Properties predicted by machine learning for known or invented materials

Formula, Symmetry, System, Functional, Defect formation energy [eV]
orthorhombic Ca4GaSb, Pnma, "neutral Vac_Sb center, Sb-rich limit", ML-r2SCAN+rVV10, 4.0
AsV2C2, Fddd, "neutral C vacancy, C-rich", ML-r2SCAN, 0.3
tetragonal NdPt2Ge2, P4/nmm, "neutral Vac_Ge center, Ge-rich limit", ML-r2SCAN, 1.2
tetragonal Zr3S, I-4, "neutral Vac_S center, S-rich limit", ML-r2SCAN, 4.6